Estimated by a model fitted to DFT

[estimated r2SCAN+rVV10] Cu2ZnGeS4(001)/trigonal La2O3(01-11) junction: interface separation energy = 0.9 J m⁻²
[estimated r2SCAN+rVV10] Pt2Si(112)/GeSe(100) junction (remark: this method failed a lab check: work of separation): interface separation energy = 0.9 J m⁻²
[estimated r2SCAN+rVV10] Ag(111)/Ca2ZnN2(001) junction (remark: this method failed a lab check: work of separation): interface separation energy = 0.9 J m⁻²
[estimated r2SCAN+rVV10] TiTc(111)/Mo(110) junction: interface separation energy = 5 J m⁻²
[estimated r2SCAN+rVV10] CrB(010)/LuMg(100) junction: interface separation energy = 3.4 J m⁻²
[estimated r2SCAN+rVV10] TiGe2(111)/Gd2BiO2(101) junction: interface separation energy = 1.2 J m⁻²
[estimated r2SCAN+rVV10] Cr(110) on a Mo2N(101) substrate (remark: this method has passed no lab check, and failed one on pairs that react): work of interfacial separation per unit area = 4.6 J m⁻²
[estimated r2SCAN+rVV10] YPt2(111)/NbGa3(101) junction: interface separation energy = 3.3 J m⁻²
[estimated r2SCAN+rVV10] AlTi4N3(0001)/YI3(0001) junction (remark: this method failed a lab check: work of separation): interface separation energy = 0.7 J m⁻²
[estimated r2SCAN+rVV10] LaMg3(100)/ScGe(111) junction: interface separation energy = 1.6 J m⁻²
[estimated r2SCAN+rVV10] Y(0001) on a NaF(110) substrate (remark: this method failed a lab check: a work of adhesion's change between two substrates): work of interfacial separation per unit area = 0.9 J m⁻²
[estimated r2SCAN+rVV10] Bi2MoO6(110)/KCuO2(010) junction: interface separation energy = 0.6 J m⁻²